Estimates for ideal, clean interfaces

| formula | functional | remark | ideal work of separation [J/m2] |
|---|---|---|---|
| SnSe(100) (Pnma)/orthorhombic RuAl2(001) | ML-r2SCAN+rVV10 | - | 1.15 |
| tetragonal TaRu(110)/hexagonal Zr3Al3C5(0001) | ML-r2SCAN+rVV10 | - | 3.46 |
| R-3m Bi4Se3(0001) on Pm-3n Nb3Au(111) | ML-r2SCAN+rVV10 | - | 2.76 |
| monoclinic Pd7Se2(10-1)/orthorhombic GeS(001) | ML-r2SCAN+rVV10 | this method failed a lab check: work of separation | 1.42 |
| P63/mmc Ti3Al(0001) on Cmcm Sr2Ta2O7(010) | ML-r2SCAN+rVV10 | this method failed a lab check: work of separation | 1.87 |
| monoclinic Ir4Si5(001)/cubic MgRh2O4(100) | ML-r2SCAN+rVV10 | this method failed a lab check: work of separation | 4.03 |
| cubic K(100)/triclinic HfZrO4(101) [baddeleyite (-101)] | ML-r2SCAN+rVV10 | this method failed a lab check: work of separation | 0.72 |
| trigonal BaMg2P2(0001)/orthorhombic MoO3(100) | ML-r2SCAN+rVV10 | - | 0.95 |
| tetragonal NbAs(001)/orthorhombic ZrSi(010) | ML-r2SCAN+rVV10 | - | 4.15 |
| hexagonal Co(0001)/tetragonal Sn(100) | ML-r2SCAN+rVV10 | - | 2.74 |
| Pnnm PtGe2(110) on P4/mbm V3B2(201) | ML-r2SCAN+rVV10 | - | 3.11 |
| orthorhombic Zr2Se(110)/cubic NbO(110) | ML-r2SCAN+rVV10 | - | 2.33 |